Learned estimates of DFT results for possibly hypothetical materials.

When Bi6Ru7Ga16 (space group Fm-3m) is calculated with ML-r2SCAN, the ε″(633 nm) is 20.

We ran ML-r2SCAN on Ga4CuZn8 (space group Pmm2) and found that its ε″(633 nm) is 30.

We ran ML-r2SCAN on Ta2VNi6Ga3 (space group C2/m) and found that its ε″(633 nm) is 21.

When TaNbMo (space group I4mm) is calculated with ML-r2SCAN, the ε″(633 nm) is 25.

We ran ML-r2SCAN on Ti2Co9Pd (space group P4/mmm) and found that its ε″(633 nm) is 31.

When Ca2CoAuN (space group P3m1) is calculated with ML-r2SCAN, the ε″(633 nm) is 13.

We ran ML-r2SCAN on AcSc2AuC (space group P4/mmm) and found that its ε″(633 nm) is 15.

We ran ML-r2SCAN on Zn6Pb5 (space group Ibam) and found that its ε″(633 nm) is 29.

When Ba2Ga2Ge (space group P21/c) is calculated with ML-r2SCAN, the ε″(633 nm) is 15.

When Li8In2Pt3 (space group Cmmm) is calculated with ML-r2SCAN, the ε″(633 nm) is 11.

When Cu2MgZnTe4 (space group I-42m) is calculated with ML-r²SCAN+rVV10, the ε″(633 nm) is 1.

We ran ML-r2SCAN on FeGa2Al (space group I4/mmm) and found that its ε″(633 nm) is 22.